Values estimated by a neural network (not first-principles results):

| formula | space group | functional | highest plasma frequency ω_p in any direction [eV] |
|---|---|---|---|
| Sr3BaAu2 | C2/m | ML-DFT-r2SCAN | 2.44 |
| molybdenum ruthenium silicide (Mo2RuSi) | #71 | ML-DFT-r2SCAN | 6.58 |
| Zn5Sc6Y4La6Sr4 | #12 | ML-DFT-r2SCAN | 1.78 |
| MnAgBi4B16 | C2/m | ML-DFT-r2SCAN | 3.38 |
| Ga6Fe6Si23SnAu | R-3m | ML-DFT-r2SCAN | 2.24 |
| Mg5Zn5GaCo3 | R3 | ML-DFT-r2SCAN | 2.93 |
| Ti4CrSb3 | P4/mmm | ML-DFT-r2SCAN | 3.19 |
| Ce2Ni2Ga intermetallic | #127 | ML-DFT-r2SCAN | 2.77 |
| HfTi2AlIn2 intermetallic | #139 | ML-DFT-r2SCAN | 3.57 |
| La2RhCu4Ga3 | P-4m2 | ML-DFT-r2SCAN | 4.82 |
| Ag5S2Se2 | #12 | ML-DFT-r2SCAN | 3.34 |
| Zn6Fe10CoGe5 | P6/mmm | ML-DFT-r2SCAN | 3.23 |
| Zn8Ga8Cu12Rh3 | P-6 | ML-DFT-r2SCAN | 5.91 |
| strontium palladium zinc selenide (Sr2Pd3ZnSe4) | #115 | ML-DFT-r2SCAN | 3.51 |
| IrSr2TeC | #160 | ML-DFT-r2SCAN | 5.40 |
| BaP2Ga6Al3 | #191 | ML-DFT-r2SCAN | 6.08 |